Surrogate-model predictions

1. CsCl-type VTc(110) on a Cu3Au-type VIr3(110) substrate: ML-r²SCAN+rVV10 ideal work of separation 5.5 J/m^2
2. Hf(0001) on MoN(10−10) (δ-MoN structure): ML-r²SCAN+rVV10 (remark: this method has passed no lab check, and failed one on pairs that react) ideal work of separation 4.33 J/m^2
3. orthorhombic NiSi(001) on an orthorhombic FeP2(010) substrate: ML-r²SCAN+rVV10 (remark: this method failed a lab check: work of separation) ideal work of separation 3 J/m^2
4. cubic YSb(100) on a body-centered cubic V(100) substrate: ML-r²SCAN+rVV10 ideal work of separation 2.78 J/m^2
5. rutile-type IrO2(110) on a hexagonal TaB2(10-12) substrate: ML-r²SCAN+rVV10 ideal work of separation 4.52 J/m^2
6. Ti(0001) on W5Si3(101) (W5Si3 structure): ML-r²SCAN+rVV10 (remark: this method has passed no lab check, and failed one on pairs that react) ideal work of separation 4.91 J/m^2
7. monoclinic Sc2Si2O7(010) on a half-Heusler YNiSb(110) substrate: ML-r²SCAN+rVV10 ideal work of separation 1.59 J/m^2
8. D8m W5Si3(101) on a hexagonal Tc(10-11) substrate: ML-r²SCAN+rVV10 ideal work of separation 5.28 J/m^2
9. Pm-3m ScPt(111) on R-3m Bi2Se3(0001): ML-r²SCAN+rVV10 (remark: this method failed a lab check: work of separation) ideal work of separation 1.75 J/m^2
10. P-3m1 SiTe2(0001) on I4/mmm TiAl3(101): ML-r²SCAN+rVV10 ideal work of separation 1.95 J/m^2
11. Pa-3 CuS2(110) on P21/m Nb2Se3(10-1): ML-r²SCAN+rVV10 ideal work of separation 0.41 J/m^2
12. cubic SrHg(100) on a cubic ZrO2(110) substrate: ML-r²SCAN+rVV10 (remark: this method failed a lab check: work of separation) ideal work of separation 1.21 J/m^2
13. orthorhombic NiSi(011) on a monoclinic BiVO4(11-1) substrate: ML-r²SCAN+rVV10 (remark: this method failed a lab check: work of separation) ideal work of separation 1.56 J/m^2
14. tetragonal Pd4S(001) on a tetragonal SnO(001) substrate: ML-r²SCAN+rVV10 (remark: this method failed a lab check: work of separation) ideal work of separation 2.14 J/m^2
15. hexagonal Mg(0001) on a tetragonal FePt(001) substrate: ML-r²SCAN+rVV10 ideal work of separation 3.27 J/m^2
16. orthorhombic K2Se3(010) on a cubic TlBr(100) substrate: ML-r²SCAN+rVV10 ideal work of separation 0.51 J/m^2